Machine-learning estimates, not calculations

Formula	Method	Remark	Work of separation [J/m²]
SmRh (111)/KAgO (101)	estimated r2SCAN+rVV10	this method failed a lab check: work of separation	1.37
GaSb (111)A/ThSe2 (001)	estimated r2SCAN+rVV10	-	0.94